Task: estimate the ML-r2SCAN+rVV10 result for the 1L WSe2/Ni(100) interface.
Answer: rigid work of separation 1.25 J m-2

Task: estimate the ML-r2SCAN+rVV10 result for monolayer WSSe (Se side down) on Zr(0001).
Answer: rigid work of separation 1.70 J m-2